Learned estimates of DFT results:

[ML-HSE06] CaMg2N2 (calcium magnesium nitride) (P-3m1, trigonal), neodymium on the magnesium site (remark: further charges may be stable; 4f levels left out): ε(+/0) − E_v = 3.1 eV
[ML-HSE06] chalcopyrite AlGaP2, chromium on the gallium site (remark: further charges may be stable): ε(+/0) − E_v = 0.4 eV
[ML-HSE06] Zr3Sr4O10 (Fmm2, orthorhombic), molybdenum on the zirconium site (remark: further charges may be stable): ε(+/0) − E_v = 3.2 eV
[ML-r²SCAN with HSE06 band edges] ZnHgTe2 (I-42d, tetragonal), erbium on the mercury site (remark: further charges may be stable; 4f levels left out): ε(+/0) − E_v = 1.0 eV
[ML-HSE06] Bi2SrO4 (P21/m, monoclinic), vacancy on the oxygen sublattice (remark: further charges may be stable): ε(+/0) − E_v = 2.2 eV
[ML-HSE06] Au2CaO4 (I41/a, tetragonal), hydrogen interstitial (remark: further charges may be stable): ε(+/0) − E_v = 2.4 eV
[ML-r²SCAN with HSE06 band edges] ZnBaSe2 (I-42d, tetragonal), vacancy on the zinc sublattice (remark: further charges may be stable): ε(+/0) − E_v = 0.3 eV
[ML-r²SCAN with HSE06 band edges] TcNiDy2O6 (P21/c, monoclinic), technetium self-interstitial (remark: further charges may be stable; 4f levels left out): ε(+/0) − E_v = 2.2 eV
[ML-r²SCAN+rVV10 with HSE06 band edges] Bi2Be2Ba (P-3m1, trigonal), bismuth self-interstitial (remark: further charges may be stable): ε(+/0) − E_v = 0.2 eV
[ML-HSE06] CdTl2MgBr6O12 (P-1, triclinic), thallium self-interstitial (remark: further charges may be stable): ε(+/0) − E_v = 2.7 eV
[ML-HSE06] Zr3BN5 (P21/m, monoclinic), vacancy on the boron sublattice (remark: further charges may be stable): ε(+/0) − E_v = 1.2 eV
[ML-r²SCAN with HSE06 band edges] ZnCd2O3 (Imm2, orthorhombic), chlorine on the oxygen site (remark: further charges may be stable): ε(+/0) − E_v = 1.2 eV